Surrogate-model predictions

| crystal | functional | remark | work of separation [J m-2] |
|---|---|---|---|
| Fm-3m Rb2O(100)/P3121 GaPO4(10-12) | ML-predicted r2SCAN+rVV10 | - | 1.04 |
| F-43m AlP(100)/F-43m BP(110) | ML-predicted r2SCAN+rVV10 | - | 1.98 |
| Pm-3n Nb3Au(100)/P6222 NbGe2(10-10) | ML-predicted r2SCAN+rVV10 | - | 4.04 |
| Fd-3m Ti2C(111)/4H SiC(0001)B | ML-predicted r2SCAN+rVV10 | this method failed a lab check: work of separation | 6.55 |
| Fm-3m Al(110)/Fd-3m ZnAl2O4(100) | ML-predicted r2SCAN+rVV10 | this method failed a lab check: work of separation | 2.31 |
| R-3m RbHoSe2(10-14)/I-42d AgGaTe2(110) | ML-predicted r2SCAN+rVV10 | - | 0.43 |
| Pnma Cr3C2(101)/P63/mmc Ru(10-10) | ML-predicted r2SCAN+rVV10 | - | 5.68 |
| Pbam Pb3O4(110)/P-3m1 Li2CeP2(0001) | ML-predicted r2SCAN+rVV10 | - | 0.75 |
| P4/nmm NdOCl(001)/R-3m Ba3P2O8(0001) | ML-predicted r2SCAN+rVV10 | - | 0.26 |
| R-3m Ge4As2Te7(0001)/R-3m Sb2Te3(0001) | ML-predicted r2SCAN+rVV10 | - | 0.34 |
| P6222 NbGe2(10-10)/Pbcn AlTaO4(010) | ML-predicted r2SCAN+rVV10 | this method failed a lab check: work of separation | 1.5 |
| P21/m NbSe3(001)/Cmcm Sr2Ta2O7(010) | ML-predicted r2SCAN+rVV10 | this method failed a lab check: work of separation | 0.31 |
| P63/mmc Pt2B(0001)/R-3m Ba3Nb2O8(0001) | ML-predicted r2SCAN+rVV10 | this method failed a lab check: work of separation | 0.57 |
| Cmcm Sr3Sn2O7(100)/P4/nmm LaOCl(001) | ML-predicted r2SCAN+rVV10 | - | 0.58 |
| Pn-3m Cu2O(111)/Fd-3m ZnAl2O4(111) | ML-predicted r2SCAN+rVV10 | - | 2.08 |
| Im-3m Na(110) on Fm-3m HfB12(100) | ML-predicted r2SCAN+rVV10 | - | 1.55 |